ML estimates for known or invented materials

When the In(101)–Mg-terminated KMgF3(001) interface is calculated with ML-r2SCAN+rVV10 with HSE06 band edges, the n-type Schottky barrier is 4.2 eV.
We ran ML-DFT-r2SCAN on the AlP(110)/PdSb interface and found that its interfacial energy per unit area (γ_int) is 0.9 J m-2.